Neural-network predictions for real and hypothetical materials (not calculations).

When hexagonal Ti3ZrC4 in P-62m is calculated with ML-HSE06 hybrid DFT, the predicted energy gap is 0.00 eV.
We ran ML-HSEsol on tetragonal CuP2AlTe4 in I-42m and found that its predicted energy gap is 0.68 eV.
We ran ML-HSE06 hybrid DFT on monoclinic Ca2SeO in Pm and found that its predicted energy gap is 3.41 eV.
When orthorhombic Rb4BrI3 in Cmmm is calculated with ML-HSE06 hybrid DFT, the predicted energy gap is 4.94 eV.
When monoclinic ScGa3Nb12O36 in Cm is calculated with ML-HSE06 hybrid DFT, the predicted energy gap is 3.99 eV.
We ran ML-DD-r2SCANH on triclinic Hf3SnO8 in P1 and found that its predicted energy gap is 6.24 eV.
We ran ML-HSE06 hybrid DFT on rhombohedral RbNdF4 in R-3m (remark: 4f levels left out) and found that its predicted energy gap is 8.96 eV.
When monoclinic Cu3Zn3Si5P8O4 in C2 is calculated with ML-HSE06 hybrid DFT, the predicted energy gap is 0.00 eV.